Estimated by a model fitted to DFT

| Compound | Functional | Remark | Work of separation [J/m²] |
|---|---|---|---|
| cubic cadmium selenide (110) deposited on Y3TaO7 (100) | surrogate r²SCAN+rVV10 | - | 0.81 |
| magnesium (0001) deposited on PZT 50/50 (100) [perovskite (110)] | surrogate r²SCAN+rVV10 | this method failed a lab check: work of separation | 1.8 |
| vanadium (110) on tin dioxide (101) | surrogate r²SCAN+rVV10 | this method failed a lab check: a work of adhesion's change between two substrates | 5.3 |
| P-4m2 HgCdTe2(112) [zincblende (110)] on Fm-3m Mg2Si(110) | surrogate r²SCAN+rVV10 | - | 1.36 |
| lanthanum (111) on Ga-terminated Ti2GaC (0001) | surrogate r²SCAN+rVV10 | this method has passed no lab check, and failed one on pairs that react | 2.72 |
| YGe3 (001) deposited on lithium sulfide (111) | surrogate r²SCAN+rVV10 | this method failed a lab check: work of separation | 0.7 |
| nickel arsenide (10-11) deposited on zirconium ditelluride (0001) | surrogate r²SCAN+rVV10 | - | 0.91 |
| dicobalt silicide (001) deposited on MgPdF6 (01-12) | surrogate r²SCAN+rVV10 | this method failed a lab check: work of separation | 2.83 |
| hafnium disilicide (010) deposited on NbRu (110) | surrogate r²SCAN+rVV10 | - | 4.91 |
| tin (110) deposited on hexagonal molybdenum disulfide (0001) | surrogate r²SCAN+rVV10 | this method failed a lab check: work of separation | 0.4 |
| dizirconium silicide (211) deposited on osmium (10-10) | surrogate r²SCAN+rVV10 | - | 5.3 |
| IrGe4 (10-11) deposited on cobalt disilicide (111) | surrogate r²SCAN+rVV10 | - | 2.3 |
| copper(I) sulfide (100) deposited on cadmium telluride (110) | surrogate r²SCAN+rVV10 | - | 0.39 |
| chromium monoboride (021) deposited on A15 tungsten (110) | surrogate r²SCAN+rVV10 | - | 6.4 |
| CoPt (001) deposited on tungsten diphosphide (021) | surrogate r²SCAN+rVV10 | - | 4.14 |
| Fm-3m AcH2(111) on P-3m1 SrMg2N2(0001) | surrogate r²SCAN+rVV10 | this method failed a lab check: work of separation | 0.79 |
| I-4 ZnAl2Se4(001) on Cmcm Sr3Sn2O7(100) | surrogate r²SCAN+rVV10 | - | 1.1 |
| I4/mmm Pt2Si(100) on Fm-3m DyH2(111) | surrogate r²SCAN+rVV10 | - | 2.63 |
| indium monotelluride (111) deposited on molybdenum disilicide (001) | surrogate r²SCAN+rVV10 | - | 1.11 |
| R-3m HgIn(11-20) on F-43m ZrCoBi(100) | surrogate r²SCAN+rVV10 | this method failed a lab check: work of separation | 1.74 |
| Nb3Te (100) deposited on tantalum(V) nitride (110) | surrogate r²SCAN+rVV10 | this method failed a lab check: work of separation | 2.77 |
| indium vanadate (010) deposited on palladium tetrafluoride (110) | surrogate r²SCAN+rVV10 | - | 2.12 |
| Ti2AlN (0001) deposited on thulium (10-10) | surrogate r²SCAN+rVV10 | - | 3.17 |
| niobium (110) on ruthenium dioxide (100) | surrogate r²SCAN+rVV10 | this method has passed no lab check, and failed one on pairs that react | 4.9 |